Output of a DFT surrogate for known or invented materials

Calculations on cubic TlPtZrLi [F-43m] with ML-r²SCAN+rVV10 yield a volume of 17 Å³/atom.